Surrogate-model predictions

| formula | space group | system | method | complex binding energy for total charge -2 [eV] |
|---|---|---|---|---|
| polar orthorhombic HfO2 | Pca21 | Si on the Hf site next to a Ni_i interstitial | ML-HSE06 | 1.39 |